Surrogate-model predictions

HfZrO4 (Pc), Ca occupying one Hf site immediately neighbouring Cu on the Zr sublattice, an ordered alloy by estimated HSE06 => binding energy (attraction positive) for Ca_Hf(0) + Cu_Zr(-1) → Ca_Hf–Cu_Zr(-1) 1.22 eV
tetragonal SrTiO3, one Ag atom in place of a host Ti atom and substitutional Ga on the Sr site side by side by ML-estimated HSE06 => binding energy (Fermi level at the host's own trapped hole's level) 0.41 eV
polar orthorhombic HfO2, N in interstitial configuration carrying total charge +5 by ML-estimated HSE06 => migration barrier 1.14 eV
cubic BN, C_N substitutional defect as a nearest neighbour of Ca at a site normally held by B by estimated HSE06 (remark: shallow levels aren't counted) => transition level above valence band (-1/-2) 3.24 eV
InGaZnO4 (P2/m), substitutional sodium on the gallium sublattice next to an indium vacancy, an ordered alloy by surrogate HSE06 => binding energy (attraction positive) for Na_Ga(+1) + v_In(0) → Na_Ga–v_In(+1) 1.83 eV
c-In2O3, Te atom occupying an O site beside N replacing an O atom by estimated HSE06 => binding energy for N_O(+3) + Te_O(0) → N_O–Te_O(+3) 0.89 eV
anatase TiO2 (I41/amd), Be occupying one Ti site in the first coordination shell of Si occupying one Ti site by ML-estimated HSE06 => binding energy for Be_Ti(-2) + Si_Ti(0) → Be_Ti–Si_Ti(-2) 0.29 eV
ceria (CeO2), N_O-N_O complex by ML-HSE06 => binding energy (positive if they attract) (N_O(+1) + N_O(+2) → N_O–N_O(+3)) 2.73 eV
GaN (P63mc), Fe(i) in the +3 charge state, wurtzite by ML-r2SCAN => rate-limiting migration barrier 1.65 eV
cubic Y2O3, H_i interstitial beside a P_O substitution by estimated HSE06 => binding energy in the neutral charge state 3.96 eV
zinc-blende CdTe, mobile interstitial N [-1] by ML-r2SCAN => migration energy 0.92 eV
β-Ga2O3, Sr(Ga) diffusing via V(Ga), q = -4 by ML-estimated HSE06 => diffusion barrier 2.38 eV
wurtzite AlN, Ca on Al's site next to Sc on Al's site by ML-HSE06 => pair binding energy for a Fermi level at the conduction band's bottom -0.04 eV
4H-SiC, Si at a site normally held by C in the first coordination shell of the Ag_Si substitutional defect by estimated HSE06 => charge-conserving binding energy for Ag_Si(0) + Si_C(0) → Ag_Si–Si_C(0) 1.4 eV
CuAu-I ordered InGaAs2 (P-4m2), first-neighbour pair formed by a single B atom replacing Ga and the Ni interstitial, an ordered alloy by surrogate HSE06 (remark: shallow levels aren't counted) => +2/+1 level relative to the VBM 0 eV
MoS2, interstitially diffusing Nb in charge state +2, bulk 2H by ML-r2SCAN => diffusion barrier 1.55 eV